Surrogate-model predictions (not calculations):

We ran ML-r2SCAN meta-GGA on the Fe–Ga2AsSb(001) interface and found that its interface energy is 3.33 J/m². We ran ML-r2SCAN meta-GGA on the Mo–6H-SiC(0001) interface and found that its interface energy is 1.85 J/m². We ran ML-r2SCAN meta-GGA on the YRh2–Si(111) interface and found that its interface energy is -0.93 J/m². When the ScSn2–CdSe(0001) interface is calculated with ML-r2SCAN meta-GGA, the interface energy is -0.79 J/m². We ran ML-r2SCAN meta-GGA on the ZrGa–Ga2AsSb(110) interface and found that its interface energy is 0.42 J/m². We ran ML-r2SCAN meta-GGA on the Hf–4H-SiC(000-1) interface and found that its interface energy is -0.47 J/m². We ran ML-r2SCAN meta-GGA on Pd on ZnO(10-10) and found that its interface energy is 1.47 J/m². We ran ML-r2SCAN meta-GGA on the Pd2Ga–Si(100) interface and found that its interface energy is 0.45 J/m². When the Sc3Si5–O-terminated diamond(110) interface is calculated with ML-r2SCAN meta-GGA, the interface energy is -3.56 J/m². We ran ML-r2SCAN meta-GGA on TaCr2 on Si(111), with segregated Pt and found that its interface energy is 0.27 J/m². We ran ML-r2SCAN meta-GGA on the LaOs2–diamond(100) interface and found that its interface energy is 3.32 J/m². We ran ML-r2SCAN meta-GGA on VPd2 on AlGaAs2(110) and found that its interface energy is 0.33 J/m². When ZrGa2 on 3C-SiC(110) is calculated with ML-r2SCAN meta-GGA, the interface energy is 2.29 J/m². We ran ML-r2SCAN meta-GGA on NiB on Si(001), with segregated As and found that its interface energy is 0.66 J/m². We ran ML-r2SCAN meta-GGA on Nb5Sb4 on InAlAs2(001) and found that its interface energy is 0.87 J/m². When the YRh5–Si(100) interface is calculated with ML-r2SCAN meta-GGA, the interface energy is -3.10 J/m². We ran ML-r2SCAN meta-GGA on the ScGa2–AlGaN2(000-1) interface and found that its interface energy is 0.56 J/m². We ran ML-r2SCAN meta-GGA on the TiCu2Al–AlN(000-1) interface and found that its interface energy is 2.14 J/m². We ran ML-r2SCAN meta-GGA on ScB12 on GaP(001) and found that its interface energy is 1.37 J/m². We ran ML-r2SCAN meta-GGA on the CoPt–AlN(000-1) interface and found that its interface energy is 2.09 J/m². When ScPd3 on GaN(10-10) is calculated with ML-r2SCAN meta-GGA, the interface energy is 0.85 J/m². When ZrAs on GaAs(001) is calculated with ML-r2SCAN meta-GGA, the interface energy is 0.87 J/m². We ran ML-r2SCAN meta-GGA on Ti2Ga3 on diamond(110) and found that its interface energy is 3.33 J/m². When the ZrNi2Si2–α-Ga2O3(0001) interface is calculated with ML-r2SCAN meta-GGA, the interface energy is -1.79 J/m². When the LaPb3–CdZnTe2(001) interface is calculated with ML-r2SCAN meta-GGA, the interface energy is -0.46 J/m². When the ErAs–O-terminated diamond(110) interface is calculated with ML-r2SCAN meta-GGA, the interface energy is -1.80 J/m². When Hf5Si3 on Ga2AsP(110) is calculated with ML-r2SCAN meta-GGA, the interface energy is 0.51 J/m². We ran ML-r2SCAN meta-GGA on the HfIr3–InP(110) interface and found that its interface energy is 0.57 J/m². When the Zr2Ni–Ga2AsP(110) interface is calculated with ML-r2SCAN meta-GGA, the interface energy is -0.64 J/m². We ran ML-r2SCAN meta-GGA on the InBi–CdZnTe2(110) interface and found that its interface energy is 0.24 J/m². When the CrB–InP(110) interface is calculated with ML-r2SCAN meta-GGA, the interface energy is 1.92 J/m². When the Mo3Ge–Ga2AsP(001) interface is calculated with ML-r2SCAN meta-GGA, the interface energy is 1.25 J/m².